monoclinic C15H13BrN2 (C2, No. 5) by ML-r2SCAN+rVV10 => electron effective mass 6 mₑ